| compound | space group | case | functional | remark | result |
|---|---|---|---|---|---|
| Fd-3m ZnAl2S4(111) on Pnma Sb2S3(100) | - | - | ML-r2SCAN+rVV10 | this method failed a lab check | work of separation W_sep 0.64 J m-2 |
| hexagonal BN(0001)/polar orthorhombic ZrO₂(100) | - | - | ML-r2SCAN+rVV10 with HSE06 band edges | - | valence band offset of BN with respect to ZrO₂ 1.74 eV |
| Im-3m Ir3Ge7(100) on R-3m NaScO2(10-14) | - | - | ML-r2SCAN+rVV10 | this method failed a lab check | work of separation W_sep 0.96 J m-2 |
| double perovskite NaGdMgWO₆ | - | - | ML-HSE | - | ε_∞ 3.86 |
| amorphous Si64B36 oxynitride with 47% N | - | - | ML-r2SCAN+rVV10 | a learned potential made the glass | gravimetric density 2.40 g/cc |
| MgGa₂Bi₁₄Te₇O₄₆ | P3̄1m | - | ML-HSE | - | predicted bandgap energy 3.32 eV |
| KTa₀.₇₅Sb₀.₂₅O₃/YScO₃ heterojunction on NdScO₃(001) | - | - | an ML model of a dielectric-dependent hybrid + SOC | this method failed a lab check | conduction band offset of YScO₃ with respect to KTa₀.₇₅Sb₀.₂₅O₃ 2.74 eV |
| Ag/GaN(0001̄) | - | - | ML-r2SCAN with HSE06 band edges | this method failed a lab check | Schottky barrier Φ_n 2.51 eV |
| magnesium chromium nickel oxide MgCr₄NiO₁₄ | P2₁/c | - | ML-HSE | - | predicted bandgap energy 3.32 eV |
| amorphous SiYOxNy (Si:Y = 60:40, O:N = 77:23) | - | - | ML-r²SCAN | a learned potential made the glass | energy of formation (E_form) -2.81 eV/atom |
| strontium gallium oxide Sr₃Ga₂O₆ | I4/mmm | (001) slab | ML-RPBE | - | RPBE ΔE_ads(*H) 0.48 eV |
| amorphous As39Sb11Te50 | - | - | ML-r2SCAN+D3 | a learned potential made the glass | predicted bandgap energy with band tails omitted 0.99 eV |
| I41/amd YSi2(103) on P-3m1 Ge2Sb2Te5(0001) | - | - | ML-r2SCAN+rVV10 with HSE06 band edges | this method failed a lab check | Schottky barrier Φ_n -0.02 eV |
| CuMoO4 | I41md | - | ML-r2SCAN+U | - | bulk elastic modulus 165 GPa |
| sodium zinc phosphide Na₄ZnP₂ | R3̄m | (0001) slab | ML-r²SCAN | - | ionization potential (IP) 3.20 eV |
| film of Sb(0001) on V₂O₅(001) | - | - | ML-r2SCAN+rVV10 with HSE06 band edges | - | Schottky barrier Φ_n 0.54 eV |
| R-3m LaCuO2(11-20) on Cmcm KCuO2(010), fit 2 | - | - | ML-r2SCAN+rVV10 | this method failed a lab check | work of separation W_sep 0.71 J m-2 |
| Pmmn Cu3Sn(001) on P63mc BeO(0001)A | - | - | ML-r2SCAN+rVV10 with HSE06 band edges | this method failed a lab check | Schottky barrier Φ_n 5.02 eV |
| barium cadmium bismuth antimonide Ba₂CdBiSb | Cmc2₁ | - | ML-r2SCAN and r2SCAN+rVV10 | - | ε_∞ 11.5 |
| amorphous Fe₀.₇₉B₀.₁₅P₀.₀₆ | - | - | ML-r²SCAN | a learned potential made the glass | formation energy relative to the pure elements -0.01 eV/atom |
| film of CuZn(110) on NbN(001) | - | - | ML-r2SCAN+rVV10 | this method failed a lab check | work of separation W_sep 1.85 J m-2 |
| trigonal HfS₂(0001)/palmierite-type Sr₃V₂O₈(0001), fit 2 | - | - | ML-r2SCAN+rVV10 with HSE06 band edges | - | valence band offset of HfS₂ with respect to Sr₃V₂O₈ -0.71 eV |
| erbium iron sulfide Er₃Fe₅S₁₂ | Ia3̄d | - | ML-r²SCAN | - | bulk elastic modulus 70 GPa |
| Cu₃NbSe₂S₂ | R3̄m | - | ML-r²SCAN | - | predicted bandgap energy 1.38 eV |
| amorphous Ge₀.₁As₀.₂₉Se₀.₆₁ | - | - | ML-r²SCAN | a learned potential made the glass | total dielectric constant (electronic + ionic) 9.8 |
| Ni₃Mo/Al₂O₃ | - | - | ML-r²SCAN | a learned potential made the glass | rigid work of separation 1.52 J m-2 |
| magnesium gallium boride Mg₈Ga₄B | Fd3̄m | - | ML-r²SCAN | - | formation energy per atom -0.06 eV/atom |
| intermetallic CaCu₂In₅ | Immm | - | ML-r²SCAN | - | predicted bandgap energy 0.00 eV |
| strontium niobium oxide Sr₂Nb₂O₇ | Fd3̄m | - | ML-r²SCAN | - | static dielectric constant 191 |
| ScIr₂/β-Ga₂O₃(001) | - | - | ML-r²SCAN | - | interfacial energy σ -0.68 J m-2 |
| TlSeBr | P2₁/c | - | ML-r2SCAN+rVV10 | - | shear modulus of elasticity 6.4 GPa |
| BaGeAs₂ | I4̄2d | Ba diffusing interstitially, ion charge: 2, path: the easiest | ML-HSE06 on a learned potential's paths | - | E_m 0.41 eV |